Learned estimates of DFT results for real and hypothetical materials (not simulated directly).

ML-HSE06 + spin-orbit coupling run on Ge/Ge0.96875Ga0.03125 heterostructure, pseudomorphic on Si0.25Ge0.75(110) (remark: this method failed a lab check) finished: conduction band step from Ge to Ge0.96875Ga0.03125 = -0.03 eV
ML-HSE06 + spin-orbit coupling run on GaAs/In0.25Ga0.75As0.8125P0.1875 on In0.25Al0.75P(001) (remark: this method failed a lab check) finished: conduction band step from GaAs to In0.25Ga0.75As0.8125P0.1875 = -0.15 eV
ML-HSE06 + spin-orbit coupling run on CdTe/Zn0.125Cd0.875Te on CdTe(110) (remark: this method failed a lab check) finished: conduction band step from CdTe to Zn0.125Cd0.875Te = -0.01 eV
ML-HSE06 + spin-orbit coupling run on AlGaSb (Al content 12.5%)/In0.125Al0.6875Ga0.1875Sb heterostructure, pseudomorphic on AlSb(110) (remark: this method failed a lab check) finished: conduction band step from Al0.125Ga0.875Sb to In0.125Al0.6875Ga0.1875Sb = 0.51 eV
ML-HSE06 + spin-orbit coupling run on In0.5Al0.0625Ga0.4375As/Al0.625Ga0.375As0.25Sb0.75 heterostructure, pseudomorphic on In0.25Ga0.75As(001) (remark: this method failed a lab check) finished: conduction band step from In0.5Al0.0625Ga0.4375As to Al0.625Ga0.375As0.25Sb0.75 = 0.67 eV
ML-HSE06 + spin-orbit coupling run on ZnO/AlGaN (Al content 56.25%) heterostructure, pseudomorphic on GaN(10−10) (remark: this method failed a lab check) finished: conduction band step from ZnO to Al0.5625Ga0.4375N = 0.94 eV
ML-HSE06 + spin-orbit coupling run on In0.6875Ga0.3125As0.8125P0.1875/Ge heterostructure, pseudomorphic on Ge(110) (remark: this method failed a lab check) finished: conduction band step from In0.6875Ga0.3125As0.8125P0.1875 to Ge = 0.28 eV
ML-HSE06 + spin-orbit coupling run on MgSTe (Te content 25%)/MgSe heterostructure, pseudomorphic on Al0.5Ga0.5Sb(001) (remark: this method failed a lab check) finished: conduction band step from MgS0.75Te0.25 to MgSe = -0.12 eV
ML-HSE06 + spin-orbit coupling run on Cd0.6875Mg0.3125Te/Cd0.25Mg0.75Se0.25Te0.75 on CdTe(110) (remark: this method failed a lab check) finished: conduction band step from Cd0.6875Mg0.3125Te to Cd0.25Mg0.75Se0.25Te0.75 = 0.07 eV
ML-HSE06 + spin-orbit coupling run on Al0.125Ga0.875As0.5625Sb0.4375/In0.5625Al0.4375P on GaAs(001) (remark: this method failed a lab check) finished: conduction band step from Al0.125Ga0.875As0.5625Sb0.4375 to In0.5625Al0.4375P = -0.05 eV
ML-HSE06 + spin-orbit coupling run on InGaAs (In content 56.25%)/In0.125Al0.8125Ga0.0625As0.5Sb0.5 heterostructure, pseudomorphic on InAs(001) (remark: this method failed a lab check) finished: conduction band step from In0.5625Ga0.4375As to In0.125Al0.8125Ga0.0625As0.5Sb0.5 = 1.09 eV
ML-HSE06 + spin-orbit coupling run on AlGaP (Al content 25%)/GaAs heterostructure, pseudomorphic on AlP(001) (remark: this method failed a lab check) finished: conduction band step from Al0.25Ga0.75P to GaAs = 0.09 eV